Estimates, from a fitted model

For each compound: ML-estimated Debye temperature [K]; ML-estimated mean atomic volume [Å³ per atom]; ML-estimated incompressibility [GPa]; ML-estimated Young's modulus [GPa]
Pr$_{0.85}$Ho$_{0.15}$ | 153 33.9 30.9 40.6
NbTaTiMnZr | 279 17.57 145 138
Ni$_7$S | 419 11.20 184 202
LaFe$_{0.8}$Mn$_{0.2}$AsO$_{0.85}$ | 290 18.12 87 110
Fm$\bar{3}$m IrLiMg$_2$ | 298 15.91 80 90
Ge$_{0.8}$Sn$_{0.2}$S | 253 21.7 36.1 47.1
BaNb$_{0.5}$Co$_{1.5}$Ga$_9$ | 300 18.06 78 111
I-43d Gd3F3Sb4 | 238 22.2 66 79